Properties predicted by machine learning (not simulated directly)

Calculations on a (010)-oriented orthorhombic PdSn4O10 surface in Pmn21, No. 31 with ML-r²SCAN yield a surface formation energy of 1.38 J/m².
Calculations on the junction between AlAs1−xSbx (x = 0.3125) and In0.125Al0.875As0.25P0.75, (001) orientation, at the in-plane lattice constant of GaP0.875Sb0.125 with ML-HSE06 with spin–orbit coupling (remark: this method failed a lab check) yield a barrier height for holes going from AlAs0.6875Sb0.3125 to In0.125Al0.875As0.25P0.75 of 1.00 eV.
Calculations on GaCrGeO6 in R3m with ML-r2SCAN+U yield an unscreened plasma frequency of 0.52 eV.
Calculations on Y on Ba's site in Ba4Ta2O9 in P63/m with ML-r2SCAN with HSE06 band edges (remark: further charges may be stable) yield a (+1/0) donor level above the valence band of 4.80 eV.
With ML-r2SCAN+rVV10, we obtain for CuZn(110) bonded to SrHfO3(001) (orthorhombic perovskite structure) (remark: this method failed a lab check) an interfacial work of separation of 1.12 J/m².
Calculations on orthorhombic Cr3SiTe4 in Cmmm, No. 65 with ML-r²SCAN yield an estimated VBM–CBM gap of 0.00 eV.
Calculations on an oxygen self-interstitial in monoclinic Ca4PrO(BO3)3 (PrCOB) in Cm, No. 8 with ML-r2SCAN with HSE06 band edges (remark: further charges may be stable; 4f levels left out) yield a (+1/0) donor level above the valence band of 0.59 eV.
Calculations on a promethium dopant on a strontium site in rhombohedral Sr3InRhO6 in R-3c, No. 167 with ML-r2SCAN with HSE06 band edges (remark: further charges may be stable; 4f levels left out) yield an acceptor ionization energy (0/−1) of 3.06 eV.
Calculations on hexagonal Dy3FeIrSe7 in P63, No. 173 with ML-r²SCAN yield a formation enthalpy of -1.42 eV atom⁻¹.
With ML-r2SCAN+rVV10 with HSE06 band edges, we obtain for Sn(100) bonded to In2O3(0001) (corundum structure) a ΦBn of -0.49 eV.
Calculations on a (110)-oriented cubic Sc2RuSi surface in Fm-3m, No. 225 with ML-r²SCAN yield a work function φ of 3.64 eV.
Calculations on a (100)-oriented monoclinic Sn2Ge2Te3Se2 surface in P21, No. 4 with ML-r2SCAN+rVV10 yield an ionization energy of 4.90 eV.
Calculations on monoclinic BiTi2O6 in C2/c, No. 15 with ML-r2SCAN+rVV10 yield an effective mass of a hole (m*h) of 3.5 mₑ.
With ML-r2SCAN+rVV10 with HSE06 band edges, we obtain for the monoclinic Nb2O5(100)/tetragonal AlInP2(100) [zincblende (110)] interface, coincidence cell 2 a barrier height for holes going from Nb2O5 to AlInP2 of -2.93 eV.
With ML-r²SCAN, we obtain for rhombohedral Sc2Cu3Ni6 in R3m, No. 160 a formation enthalpy of -0.27 eV atom⁻¹.
Calculations on a (11-20)-oriented trigonal LiBaFeN2 surface in P3m1, No. 156 with ML-r²SCAN yield an ionization energy of 2.08 eV.
Calculations on a neutral yttrium monovacancy in tetragonal La2YInC in P4/mmm, No. 123 (under yttrium-rich conditions) with ML-r²SCAN yield a formation energy of 3.48 eV.
Calculations on a-SiO2/(P,Mg)Ox/a-HfO2 (P:Mg = 75:25 in the interlayer) with ML-r²SCAN (remark: a learned potential made the glass; this method failed a lab check; the HfO2 is largely crystalline) yield a Vth change of -0.414 V.
Calculations on orthorhombic NbCoGe in Pnma, No. 62 with ML-r²SCAN yield an intrinsic resistivity at 300 K of 51 μΩ-cm.
With ML-r2SCAN+rVV10 with HSE06 band edges, we obtain for HfN(100)/single-layer PdSe2 (remark: this method failed a lab check) a ΦBn of 1.00 eV.
With ML-r2SCAN+rVV10, we obtain for P63/mmc SrCuAs(0001) on Fd-3m Si(100), fit 3 (remark: this method failed a lab check) an interfacial work of separation of 1.55 J/m².
Calculations on amorphous Co–Y–Nb–B (26 at.% Co, 21 at.% Y, 19 at.% Nb and 34 at.% B) with ML-r²SCAN (remark: a learned potential made the glass; the modulus is about 15% above a fully relaxed glass's) yield a modulus of elasticity in tension of 123 GPa.
Calculations on amorphous Ge–Si–Sb–S (14 at.% Ge, 27 at.% Si, 5 at.% Sb and 54 at.% S) with an ML model of a learned potential yield a specific mass of 2.25 g/cm3.
With ML-r2SCAN+rVV10, we obtain for monoclinic Li2TiO(SeO3)2ClF in P21, No. 4 an estimated VBM–CBM gap of 3.07 eV.